Machine-learning estimates for known or invented materials (not simulated directly)

Q: What does ML-r²SCAN with HSE06 band edges give for antisite silver on the zinc sublattice in Ag₂ZnHfS₄ (space group I4̄) (optimal growth conditions for forming the defect) (remark: further charges may be stable)?
A: The midgap formation energy is -0.03 eV.

Q: What does ML-r²SCAN+rVV10 with HSE06 band edges give for P-3m1 MgAl2C2(10-11) on Fd-3m Co3O4(100)?
A: The valence band offset (film relative to the substrate) is 1.61 eV.

Task: estimate the ML-r²SCAN+rVV10 result for a-Ca₀.₇₄Y₀.₁₇La₀.₀₉O₁.₁₃ (remark: a learned potential made the glass).
Answer: tensile modulus 75 GPa

Q: What does ML-r²SCAN give for Ni₃GaB₂ (space group C2/m)?
A: The Drude plasma frequency is 3.52 eV.